Estimates from a network trained on simulations for possibly hypothetical materials (not calculations).

SrCaAs₂O₇ (space group P1̄) by ML-DFT-r2SCAN → vibrational free energy at 100 K 68.0 meV per atom
Ba₂SrAs (space group R3m) by ML-r²SCAN+rVV10 → vibrational free energy at 100 K 1.7 meV per atom
Bi6RuO12 (space group P-1) by ML-DFT-r2SCAN → vibrational free energy at 100 K 44.7 meV per atom
Ba4Ti3O10 (space group Pbca) by ML-DFT-r2SCAN → vibrational free energy at 100 K 53.9 meV per atom
BaLuF₅ (space group P1̄) by ML-DFT-r2SCAN → vibrational free energy at 100 K 38.9 meV per atom
CaIn2As2 (space group R-3m) by ML-r²SCAN+rVV10 → vibrational free energy at 100 K 19.8 meV per atom
LiTiBiPb₂SeO₅ (space group R3m) by ML-DFT-r2SCAN → vibrational free energy at 100 K 43.0 meV per atom
HfCrO₄ (space group R3̄m) by ML-r²SCAN+U → vibrational free energy at 100 K 69.3 meV per atom
Sr₂Ca₄Mn₃F₁₈ (space group P2/m) by ML-r²SCAN+U → vibrational free energy at 100 K 41.6 meV per atom
ordered ZnTe₀.₅S₀.₅ (space group P3m1) by ML-r²SCAN+rVV10 → vibrational free energy at 100 K 24.8 meV per atom
Al2GaAg3O6 (space group P21/m) by ML-r²SCAN+rVV10 → vibrational free energy at 100 K 66.6 meV per atom
Sr₃HfTiP₂RuO₁₄ (space group C2/c) by ML-DFT-r2SCAN → vibrational free energy at 100 K 74.1 meV per atom